Q: What does ML-r²SCAN+rVV10 with HSE06 band edges give for AgMg(110) on Li2SiO3(100) (lithium metasilicate structure)?
A: The n-type SBH is 2.4 eV.

Task: estimate the ML-r²SCAN+rVV10 result for IORb3 in No. 194.
Answer: ΔH_f -1.4 eV atom⁻¹

Q: What does ML-DFT (r2SCAN) give for Ba7CaGa8O28Si4 in No. 4?
A: The low-frequency dielectric constant is 10.

Q: What does ML-r²SCAN+rVV10 with HSE06 band edges give for the GaP(111)B [F-43m]/Cu3PSe4(010) [Pmn2_1] heterointerface, lattice match 2?
A: The valence band step from the substrate to the film is -0.1 eV.

Task: estimate the ML-r²SCAN with HSE06 band edges result for a P_S center in Cs5Ge2S6Te in No. 2 (remark: further charges may be stable).
Answer: (-1/0) defect level above the top of the valence band 1.3 eV

Task: estimate the ML-r²SCAN with HSE06 band edges result for InAs(100) with a LaSe overlayer (remark: this method failed a lab check).
Answer: n-type SBH -0.5 eV

Q: What does an ML model of the study of a defect (r²SCAN, against HSE06's band edges) give for a H_i center in antifluorite magnesium silicide (remark: further charges may be stable)?
A: The ΔH_f of the defect at E_F = E_VBM + E_g/2 in its most favorable growth limit is 1.4 eV.

Task: estimate the ML-DFT (r2SCAN) result for the (100) face of cobalt diselenide (CoSe2) in No. 60.
Answer: workfunction 5.2 eV

Task: estimate the ML-r²SCAN+rVV10 result for Be2PSb3Sn2 in No. 5 (for T = 300 K).
Answer: lattice thermal conductivity κ_pure of isotopically pure material 19 W/(m K)

Q: What does ML-optB86b-vdW give for AsNi4Se8Y6 in No. 216?
A: The ΔH_f is -1.4 eV atom⁻¹.

Task: estimate the ML-DFT (r2SCAN) result for the (101) face of Au2NdNi2 in No. 129.
Answer: ΔE_Cl* (r2SCAN) -2.2 eV

Q: What does ML-DFT (r2SCAN) give for AlAs2B3In2P4 in No. 12?
A: The high-frequency dielectric constant ε_∞ is 11.

Task: estimate the ML-DFT (r2SCAN) result for P2RuSi3 in No. 1.
Answer: effective hole mass 0.6 m₀

Task: estimate the ML-r²SCAN+rVV10 result for a v_Ge⁰ center in Ge7Se6TbTe3 in No. 160 (germanium-rich environment).
Answer: defect formation enthalpy ΔH_f 0.0 eV

Task: estimate the ML-hybrid DFT (HSE06) result for the (001) face of CrGaO4Zn in No. 74 (from the bulk band edges).
Answer: ionization potential (IP) 7.1 eV

Task: estimate the ML-DFT (r2SCAN) result for AuRhTi2 in No. 123.
Answer: predicted bandgap 0.0 eV